Machine-learning estimates, not calculations

α-GaN, Li on Ga's site next to Y on Ga's site | ML-HSE06 | reaction energy gain for Li_Ga(-1) + Y_Ga(0) → Li_Ga–Y_Ga(-1) 0.24 eV
monoclinic HfO2, Te on O's site next to interstitial Li | ML-HSE06 | pair binding energy for a Fermi level at mid-gap 0.3 eV
4H-SiC, substitutional Au on the C site immediately neighbouring one K atom in an interstitial position | ML-HSE06 | binding energy (positive if they attract) (between neutral defects) 2.7 eV